Approximate values from a learned model for materials that may not exist.

[ML-r²SCAN] Zn8ZrMg10La (space group P4/mmm, No. 123): interband contribution to ε_2 at 1.5 eV = 38.4
[ML-r²SCAN] Sr3Pt4In4 (space group Immm): interband contribution to ε_2 at 1.5 eV = 19.2
[ML-r²SCAN] Zr2Au3Th (space group P6/mmm, No. 191): interband contribution to ε_2 at 1.5 eV = 28.7
[ML-r²SCAN] Ca3Au8Ge (space group R3m): interband contribution to ε_2 at 1.5 eV = 25.1
[ML-r²SCAN] La2ZrCu3Ge4 (space group P-4m2): interband contribution to ε_2 at 1.5 eV = 23.2
[ML-r²SCAN] Sn3In12As (space group P4/mmm, No. 123): interband contribution to ε_2 at 1.5 eV = 37.0
[ML-r²SCAN] CaSrGe4 (space group Immm, No. 71): interband contribution to ε_2 at 1.5 eV = 9.5
[ML-r²SCAN] ZrPb (space group P4/mmm): interband contribution to ε_2 at 1.5 eV = 20.0
[ML-r²SCAN] Ga3IrCa (space group Pm-3m, No. 221): interband contribution to ε_2 at 1.5 eV = 17.2
[ML-r²SCAN] LaPb3 (space group Pm-3m): interband contribution to ε_2 at 1.5 eV = 29.7
[ML-r²SCAN] Sn4Y3As6 (space group P-6, No. 174): interband contribution to ε_2 at 1.5 eV = 16.0
[ML-r²SCAN] LaNiGa11 (space group C2/m): interband contribution to ε_2 at 1.5 eV = 49.8
[ML-r²SCAN] Sc5HfPt6 (space group Immm): interband contribution to ε_2 at 1.5 eV = 8.5
[ML-r²SCAN] Ir2CsGe2 (space group I4/mmm, No. 139): interband contribution to ε_2 at 1.5 eV = 9.2
[ML-r²SCAN] FeCrB8 (space group Pmn2_1, No. 31): interband contribution to ε_2 at 1.5 eV = 15.8
[ML-r²SCAN+rVV10] PBiAs (space group Imm2, No. 44): interband contribution to ε_2 at 1.5 eV = 27.4
[ML-r²SCAN] NbAuS2 (space group P6_3/mmc, No. 194): interband contribution to ε_2 at 1.5 eV = 11.4
[ML-r²SCAN] GaAlV4TiSc (space group P4/mmm, No. 123): interband contribution to ε_2 at 1.5 eV = 23.6
[ML-r²SCAN] Al2CuZnBa (space group I4mm, No. 107): interband contribution to ε_2 at 1.5 eV = 24.2
[ML-r²SCAN] Cu2Pt3Mg (space group P4/mmm, No. 123): interband contribution to ε_2 at 1.5 eV = 20.8
[ML-r²SCAN] Ag2Pd2Ge (space group C2/m, No. 12): interband contribution to ε_2 at 1.5 eV = 16.5
[ML-r²SCAN] LiB20N20 (space group P-1, No. 2): interband contribution to ε_2 at 1.5 eV = 0.482
[ML-r²SCAN] Nb14MoSn (space group P4/mmm): interband contribution to ε_2 at 1.5 eV = 31.6
[ML-r²SCAN] LaMnNiGe2 (space group I-4m2): interband contribution to ε_2 at 1.5 eV = 17.9